Estimated by a model fitted to DFT

ML-HSE06 run on monoclinic HfO₂, (Kᵢ + S_{O}) complex (remark: shallow levels aren't counted) finished: (+/0) charge transition level above the VBM = 5.34 eV
estimated HSE06 run on 2H-MoS₂ (P6₃/mmc), (Feᵢ + Y_{Mo}) complex (remark: shallow levels aren't counted) finished: (0/-) charge transition level above the VBM = 0.95 eV
estimated r²SCAN run on TiO₂ (I4₁/amd), Hᵢ diffusion, anatase, q = -1 finished: migration barrier = 0.74 eV
ML-estimated HSE06 run on bixbyite In2O3 (Ia-3), Mo on In's site next to Si on In's site (remark: shallow levels aren't counted) finished: (4+/3+) charge transition level above the VBM = 1.52 eV
ML-HSE06 run on monoclinic ZrO₂, (Fᵢ + Se_{O}) complex finished: association energy (positive means attraction) for Se_{O} (q = 0) + Fᵢ (q = -1) ⇌ (Se_{O}–Fᵢ) (q = -1) = 0.45 eV
ML-predicted HSE06 run on 4H-SiC, (Crᵢ + Cᵢ) complex finished: association energy (positive means attraction) for neutral defects = 3.14 eV
ML-predicted HSE06 run on SnO₂ (P4₂/mnm), Brᵢ diffusion, rutile, q = +1 finished: migration barrier = 0.55 eV
ML-estimated HSE06 run on zincblende SiGe, (V_{Ge} + Sn_{Si}) complex, alloy with ordered site occupancy (remark: shallow levels aren't counted) finished: (0/-) charge transition level above the VBM = 0.5 eV
ML-HSE06 run on monoclinic Ga₂O₃, (Naᵢ + Mo_{Ga}) complex finished: association energy (positive means attraction) for Mo_{Ga} (q = 0) + Naᵢ (q = +1) ⇌ (Mo_{Ga}–Naᵢ) (q = +1) = 0.09 eV
ML-predicted HSE06 run on theta-Al₂O₃, (V_{O} + Se_{O}) complex finished: association energy (positive means attraction) for Fermi energy at mid-gap = 0.86 eV
ML-estimated HSE06 run on CuAu-I ordered InGaAs₂ (P4̄m2), (W_{In} + Ca_{In}) complex, alloy with ordered site occupancy finished: association energy (positive means attraction) for Fermi energy at the valence band edge = 0.71 eV
surrogate HSE06 run on Si, (O_{Si} + Cl_{Si}) complex (remark: shallow levels aren't counted) finished: (+/0) charge transition level above the VBM = 0.99 eV
ML-HSE06 run on hexagonal BN, vanadium in an interstitial position complexed with substitutional Si on the B site finished: association energy (positive means attraction) for Si_{B} (q = 0) + vanadiumᵢ (q = +1) ⇌ (Si_{B}–vanadiumᵢ) (q = +1) = 1.88 eV
ML-predicted HSE06 run on AlAs, Geᵢ diffusion, q = +4 finished: migration barrier = 2.08 eV
ML-estimated HSE06 run on alpha-quartz SiO₂, (Naᵢ + V_{Si}) complex finished: association energy (positive means attraction) for V_{Si} (q = -4) + Naᵢ (q = +1) ⇌ (V_{Si}–Naᵢ) (q = -3) = 5.39 eV
estimated r²SCAN run on ZrSiO4 (I41/amd), Pt migration by the interstitial mechanism, zircon-type, charge 0 finished: migration barrier = 0.58 eV